Machine-learning estimates, not calculations

Crystal	Method	Remark	Work of separation [J/m²]
Si-terminated A15-type Mo3Si(110) covered by Ir(001)	ML-predicted r2SCAN+rVV10	this method has passed no lab check, and failed one on pairs that react	5.15
La2Hf2O7(110)/DyNiSb(110)	ML-predicted r2SCAN+rVV10	-	0.98